# Values estimated by a neural network for possibly hypothetical materials

crystal	symmetry	method	result
AlAg12Au3	P4/mmm	ML-r2SCAN	solar absorptance of an opaque sample 13.3 %
Gd1 Mg1 O4 Sc1	Pnma, No. 62	ML-r2SCAN+rVV10 and r2SCAN	ω$_{LO}$,max 719 cm⁻¹